Machine-learning estimates for possibly hypothetical materials (not calculations):

At the ML-DD-r²SCANH with spin-orbit coupling level, NbV₂Fe₃O₁₂ (I4/mcm) shows an estimated bandgap energy of 3.19 eV. At the ML-r2SCAN level, Cd₉Ni₂₅S₃(011) (Imm2) shows an E_surf of 1.25 J/m^2. According to ML-r²SCAN with HSE06 band edges, the point defect v_O in CsP₃O₆(SeO₃)₂ (P3̄m1) (in the growth that favours it most) (remark: further charges may be stable) has a formation energy (EF = Eg/2) of 1.37 eV. At the ML-r²SCAN with HSE06 band edges level, the VPd₃/GaAs(001) interface (remark: this method failed a lab check) shows an electron barrier height of 0.70 eV. According to ML-r²SCAN+rVV10, the Ca(001)/ζ-Fe2N-type Mo₂C(110) interface (remark: this method failed a lab check) has an ideal work of separation (W_sep) of 2.36 J/m^2. According to ML-r²SCAN+rVV10 with HSE06 band edges, hexagonal MoSe₂(0001) with an α-AlAsO₄(0001) overlayer has a VBO (film relative to the substrate) of -3.42 eV. At the ML-HSE06 + SOC level, the junction between Ge and AlAs₁₋ₓSbₓ (x = 0.5), coherently strained to (001)-oriented InAs (remark: this method failed a lab check) shows a CBO (second layer relative to the first layer) of 0.81 eV. According to ML-r²SCAN+rVV10, the Sn(100)/ilmenite-type ZnTiO₃(101̄4) interface (remark: this method failed a lab check) has an ideal work of separation (W_sep) of 0.54 J/m^2. According to ML-r2SCAN, YGaGe (I4/mmm) (remark: without LO-TO splitting) has a maximum zone-center phonon frequency (no LO-TO splitting) of 223 cm-1. At the ML-PBEsol level, CrCu₂₇Sc₂₆(110) (Pm3̄m) shows a WF of 3.61 eV. At the ML-HSE06 + SOC level, the junction between GaSb and Al₀.₈₁₂₅Ga₀.₁₈₇₅As₀.₃₁₂₅Sb₀.₆₈₇₅, coherently strained to (110)-oriented In₀.₇₅Ga₀.₂₅As (remark: this method failed a lab check) shows a CBO (second layer relative to the first layer) of 0.17 eV. According to ML-r2SCAN, PdLa₄Pb₂CoBi (C2/m) has an E_form of -0.74 eV atom⁻¹.